Estimates, from a fitted model

# ML-estimated refractive index; ML-estimated thermal conductivity κ [W/m·K]; ML-estimated volume per atom [Å³]; ML-estimated shear modulus [GPa]; ML-estimated bulk modulus [gigapascals]
gadolinium magnesium niobium oxide (GdMgNbO5) 2.1 2.16 12.4 69 140
Na2NOF3 1.4 1.42 13.5 11.4 21
AlS6Si2H 2.1 2.20 22 13.4 20
BSbH4NO4F 1.7 0.99 10.1 14.7 27
Ca2BiBr7 2.0 0.51 34 7.8 17
thallium lead fluoride (Tl2PbF6) 1.8 0.73 17.6 11.9 35
tungsten(VI) dioxydiiodide 2.7 1.77 25 17.5 32
AlDyBr3Cl3 1.7 0.81 31 6.3 13
SbWOF9 1.5 1.00 15.4 10.8 14
Pb2SeS2O3 2.6 1.02 18.9 19.5 45
Mg7Ge3O12F2 1.7 5.2 10.9 68 120
lithium chromium selenide (Li2CrSe4) 2.9 1.68 23 9.8 22
CoH4Br3N 1.9 1.59 16.0 9.5 16
neodymium zirconium titanium oxide (Nd2Zr1.5Ti0.5O7) 2.2 1.49 13.4 85 170
CsScAlF7 1.4 2.08 14.9 32.2 49
monoclinic KInSi2O6 (C2/c) 1.7 4.64 12.8 52 90
potassium tin phosphide (K2SnP2) 2.6 1.67 31 11.2 23
GdBiS2O 3.5 1.92 21 32.8 70
NaAlTi2O6 2.1 3.34 11.1 72 130
(H3Te)Cr(H5Te2)F5·2H2O 1.7 1.21 12.8 7.7 16
Sn3In4Te4Se5S3 3.0 0.60 30 11.9 22
Cu3Sb3PbSe6I5 3.4 0.59 30 10.9 23
LiHgBr3(H2O)2 1.8 0.68 16.8 7.1 17
Rb3HoSb2O8 1.7 1.80 17.6 29.8 56
CaMg0.99Fe0.01SiO4 1.6 3.28 12.2 57 110
Nb0.15Ta0.85BO4 2.2 13.3 9.0 154 280
BH2PbO2F3 1.7 1.15 11.0 21.2 43
orthorhombic AsCu8N4Cl (Pbcn) 2.8 1.83 13.1 31.8 100
CS3Sr 2.1 1.01 22 14.7 33
lead zirconium titanium oxide (PbZr0.37Ti0.63O3) 2.5 1.69 13.4 42.3 90
Cr2As4H2O15 1.8 3.50 12.0 32.0 48
Ti0.19PbRu0.81O3 3.1 1.51 13.0 40.6 110